Estimates for ideal, clean interfaces

B-terminated Mo2B(001) covered by V(110) by ML-predicted r2SCAN+rVV10 (remark: this method has passed no lab check, and failed one on pairs that react) → W_sep 5.67 J/m²
film of cubic InAs(110) on rhombohedral CuCrO2(1-102) by ML-predicted r2SCAN+rVV10 → W_sep 1.05 J/m²